Surrogate-model predictions

ML-predicted HSE06 hybrid DFT predicts that interstitial Fe next to interstitial H in monoclinic ZrO2 [P21/c] has a pair binding energy for (Fe_i-H_i)¹⁻ from Fe_i⁰ + H_i¹⁻ (> 0 is attractive) of 0.3 eV.
estimated HSE06 hybrid DFT gives Mg_Sn–Ti_Sn in rutile SnO2 [P42/mnm, #136] a pair binding energy for (Mg_Sn-Ti_Sn)²⁻ from Mg_Sn²⁻ + Ti_Sn⁰ (> 0 is attractive) of 0.27 eV.
surrogate HSE06 hybrid DFT predicts that H_i–Na_i in wurtzite GaN has a pair binding energy for (H_i-Na_i)⁰ from H_i¹⁻ + Na_i¹⁺ (> 0 is attractive) of 0.92 eV.
ML-HSE06 hybrid DFT gives Ag_La–Zr_Al in rhombohedral perovskite LaAlO3 (remark: shallow levels aren't counted) a trap depth E_c − E_t (1−/0) of 4.36 eV.
ML-predicted HSE06 hybrid DFT gives Na_i–Na_i in diamond cubic Si [Fd-3m, #227] a pair binding energy for E_F at midgap (> 0 is attractive) of -0.36 eV.
surrogate HSE06 hybrid DFT gives a pair made of a vanadium interstitial defect and a vanadium interstitial defect in bixbyite In2O3 (remark: shallow levels aren't counted) a trap depth E_c − E_t (4+/5+) of 1.32 eV.
ML-predicted r2SCAN meta-GGA predicts that Cu migration by the interstitial mechanism in Al2O3 [C2/m] (θ-phase, charge +2) has a migration barrier of 0.29 eV.
ML-estimated HSE06 hybrid DFT gives a pair made of a scandium atom occupying a carbon lattice site and a vanadium atom occupying a silicon lattice site in 4H-SiC (remark: shallow levels aren't counted) a trap level E_t − E_v (2−/1−) of 2.93 eV.
ML-predicted HSE06 hybrid DFT gives Zr_Si–Cu_i in Si2N2O [Cmc21, #36] a pair binding energy for neutral pair from neutral constituents (> 0 is attractive) of 1.01 eV.
ML-predicted HSE06 hybrid DFT predicts that Sb_B–Si_B in cubic BAs (remark: shallow levels aren't counted) has a trap level E_t − E_v (1+/2+) of 0.95 eV.
ML-estimated HSE06 hybrid DFT predicts that Ag_Ga–Fe_i in zinc-blende GaP (remark: shallow levels aren't counted) has a trap level E_t − E_v (2−/1−) of 1.96 eV.
surrogate HSE06 hybrid DFT predicts that Ge_Si–Be_i in β-Si3N4 (remark: shallow levels aren't counted) has a trap level E_t − E_v (2−/0) of 4.97 eV.